monoclinic Sn$_2$K$_2$S$_5$ (C2/c, No. 15), neutral sulfur-site vacancy, S-rich; ML-r2SCAN+rVV10; defect formation enthalpy ΔH$_f$: 1.47 eV
Pca21 ZrO2(100) on F-43m ZnS(100), fit 2; ML-r2SCAN+rVV10 with HSE06 band edges; VBO (ZrO$_2$ − ZnS): -2.45 eV
HfSi/GaP (110) contact; ML-r2SCAN meta-GGA; interfacial energy: 0.74 J/m²
tetragonal Pt$_3$RhMg$_4$ (I4/mmm, No. 139), (1 0 0) surface plane; ML-r2SCAN meta-GGA; work function Φ: 4.32 eV